ML-r²SCAN+rVV10 with HSE06 band edges gives the monoclinic ZrS3(001)/cubic Si(100) interface a valence band lineup (ZrS3 measured from Si) of -0.8 eV.
ML-r²SCAN gives HfPd8Ga2 (C2/m) a G of 44 GPa.
an ML model of a dielectric-dependent hybrid+SOC gives a BaTiO3/PbSnO3 heterostructure, pseudomorphic on SrTiO3(001) (remark: this method failed a lab check) a valence band lineup (BaTiO3 measured from PbSnO3) of -0.2 eV.
ML-r²SCAN with HSE06 band edges gives Au2Ga on Ga2AsP(110) (remark: this method failed a lab check) an n-type SBH of 1.3 eV.
an ML model of a dielectric-dependent hybrid+SOC predicts that a BaZrxSn1−xO3 (x = 0.5)/Y0.5Bi0.5Sc0.25Lu0.75O3 heterostructure, pseudomorphic on BaZr0.5Hf0.5O3(001) (remark: this method failed a lab check) has a conduction band lineup (Y0.5Bi0.5Sc0.25Lu0.75O3 measured from BaZr0.5Sn0.5O3) of -0.9 eV.
ML-r²SCAN gives crystalline Ta3TiN4 on amorphous HfO2 (remark: a learned potential made the glass) a work per unit area to separate the interface without relaxation of 1.3 J/m2.
ML-r²SCAN+D4 predicts that the (10-1) surface of Zr2Se2S (P21/m) has an E_surf of 0.5 J/m2.
ML-r²SCAN+rVV10 gives Sr2CaZr3O9 (P4/mmm) a G of 92 GPa.
ML-r²SCAN with HSE06 band edges gives LaPb3 in contact with AlN(0001) (remark: this method failed a lab check) an n-type SBH of 2.3 eV.
ML-HSE predicts that Ba4AlTaO8 (Cmmm) has an electronic dielectric constant of 3.9.
ML-r²SCAN predicts that PtGe2 in contact with α-Ga2O3(0001) has a specific interfacial energy of 1.3 J/m2.
ML-r²SCAN gives the (11-20) CrV3S6 surface (P6_322) an E_surf of 1.0 J/m2.
ML-r²SCAN predicts that RaSrZr2F12 (Fm-3m) has a hole effective mass of 12 m₀.
an ML model of a dielectric-dependent hybrid+SOC predicts that a SrZrO3/NaSbO3 heterostructure, pseudomorphic on PrScO3(001) (remark: this method failed a lab check) has a conduction band lineup (NaSbO3 measured from SrZrO3) of -3.2 eV.
ML-r²SCAN with HSE06 band edges predicts that Hf5Ga3 in contact with O-terminated diamond(100) (remark: this method failed a lab check) has an n-type SBH of 3.0 eV.
ML-r²SCAN+rVV10 gives Na2Ca3I8 (C2/m) a ΔH_f of -1.7 eV atom⁻¹.
ML-HSE gives an oxygen-site vacancy (V_{O}) in NiMn7O16 (P2/m) (remark: further charges may be stable) a (+/0) thermodynamic transition level above the valence band edge of 1.4 eV.
ML-r²SCAN predicts that Bi(TeO3)F (P2_1/m) (remark: without LO-TO splitting) has a highest-frequency Γ mode without LO–TO splitting of 759 1/cm.
ML-r²SCAN+rVV10 gives Ca6Ge3Sb2As3N (P3m1) a plasma frequency of 1.4 eV.
ML-r²SCAN gives Ta3Be2AlC (Fd-3m) a plasma frequency of 1.9 eV.
ML-r²SCAN predicts that TlTa7O19 (P-6c2) (temp. 300 K) has an isotopically pure κ_ph of 1.6 W/m-K.
ML-HSE06+SOC predicts that an AlxGa1−xAs (x = 0.75)/AlxGa1−xAs (x = 0.5625) heterostructure, pseudomorphic on AlP(001) (remark: this method failed a lab check) has a conduction band lineup (Al0.5625Ga0.4375As measured from Al0.75Ga0.25As) of 0.1 eV.
ML-r²SCAN predicts that Sr3ZrAu2 (Pca2_1) has a plasma frequency of 1.8 eV.
ML-HSE06 with spin-orbit coupling gives CdSn2GeS4 (Cmc2_1) a predicted E_gap of 1.2 eV.